ML-r2SCAN predicts that tetragonal Fe1 Mo1 Ti4 (#123) has a 13 component of the elastic stiffness tensor in Voigt notation of 94 GPa.